Machine-learning estimates, not calculations

With estimated HSE06 hybrid DFT, we obtain for the arsenic-lanthanum pair (As_Ga–La_Ga) in AsGa an association energy for Fermi level in the middle of the gap (> 0 is attractive) of 0.17 eV.

Calculations on the fluorine-lanthanum pair (F_O–La_Hf) in polar orthorhombic HfO₂ in Pca2₁, no. 29 with ML-predicted HSE06 hybrid DFT yield an association energy for (F_O-La_Hf)²⁻ formed from F_O⁻ + La_Hf⁻ (> 0 is attractive) of 0.48 eV.

Calculations on interstitial magnesium (Mgᵢ) diffusion in trigonal O₂Si in P3₂21, no. 154 (α-quartz, net charge 0) with surrogate r2SCAN meta-GGA yield a migration barrier of 0.47 eV.

Calculations on the chlorine-titanium pair (Cl_Si–Ti_C) in 4H-CSi with ML-HSE06 hybrid DFT yield an association energy for (Cl_Si-Ti_C)³⁻ formed from Cl_Si²⁻ + Ti_C⁻ (> 0 is attractive) of 2.23 eV.

With surrogate HSE06 hybrid DFT, we obtain for interstitial silicon (Siᵢ) diffusion in cubic In₂O₃ in Ia-3, no. 206 (bixbyite, doubly positive) a migration barrier of 1.67 eV.

Calculations on B on Al's site next to Hf on Al's site in θ-Al2O3 in C2/m with ML-predicted HSE06 hybrid DFT (remark: shallow levels aren't counted) yield a transition level ε(2+/+) measured from the VBM of 0.14 eV.

With ML-predicted HSE06 hybrid DFT, we obtain for Zn migration by the interstitial mechanism in Ga2O3 in C2/m (β-phase, charge 0) a migration barrier of 0.44 eV.

Calculations on C on O's site next to a vacancy of O in rutile SnO2 in P42/mnm with ML-estimated HSE06 hybrid DFT yield an association energy for (C_O-V_O)⁴⁺ formed from C_O²⁺ + V_O²⁺ (> 0 is attractive) of -0.42 eV.

With estimated r2SCAN meta-GGA, we obtain for vacancy-assisted diffusion of substitutional manganese on germanium sites in Ge (singly positive) a migration barrier of 1.01 eV.

Calculations on Be on Al's site next to Nb on Al's site in wurtzite AlN in P63mc with ML-predicted HSE06 hybrid DFT (remark: shallow levels aren't counted) yield a transition level ε(+/0) measured from the VBM of 3.53 eV.

Calculations on Br on O's site next to Y on Hf's site in HfZrO4 in Pc (an ordered alloy) with ML-predicted HSE06 hybrid DFT yield an association energy for (Br_O-Y_Hf)²⁻ formed from Br_O⁻ + Y_Hf⁻ (> 0 is attractive) of 0.17 eV.

Calculations on vacancy-assisted diffusion of substitutional manganese on gallium sites in GaN (singly positive) with ML-predicted r2SCAN meta-GGA yield a migration barrier of 2.65 eV.